Machine-learning estimates for possibly hypothetical materials (not simulated directly)

compound, method, remark, energy of formation per atom [eV per atom]
Ga0.13Ge0.42Sb0.04S0.41 glass, ML-r2SCAN+D3, a learned potential made the glass, -0.22
Ge0.23Te0.58Se0.19 glass, ML-r2SCAN+D3, a learned potential made the glass, 0.02
amorphous Y66Se34 oxynitride with 40% N, ML-r²SCAN, a learned potential made the glass, -2.30
"SiAlOxNy glass (Si:Al = 77:23, O:N = 81:19)", ML-r²SCAN, a learned potential made the glass, -2.52
amorphous Si87Ta13 oxide, ML-r²SCAN, a learned potential made the glass, -2.92
non-crystalline Sc₂O₃-doped MgO (6.4 mol% Sc₂O₃), ML-r²SCAN, a learned potential made the glass, -2.82
Si0.53Te0.47 glass, ML-r2SCAN+D3, a learned potential made the glass, 0.02
amorphous La54Si38Mg8 oxide, ML-r²SCAN, a learned potential made the glass, -3.41